Surrogate-model predictions

ML-estimated r2SCAN+rVV10 gives Ca(111) on KBr(110) (rock salt structure) (remark: this method failed a lab check: a work of adhesion's change between two substrates) an ideal work of separation of 0.37 J/m2.

ML-estimated r2SCAN+rVV10 gives Pm-3m BaNbO3(100) on Pm-3m HoMg(100) an ideal work of separation of 2.8 J/m2.

ML-estimated r2SCAN+rVV10 predicts that a monoclinic Bi₂Se₃O₁₀(111̄)/rhombohedral RbSmSe₂(101̄4) junction has an ideal work of separation of 0.74 J/m2.

ML-estimated r2SCAN+rVV10 gives a NaCl-type ErAs(100)/tetragonal TiSb₂(110) junction an ideal work of separation of 1.07 J/m2.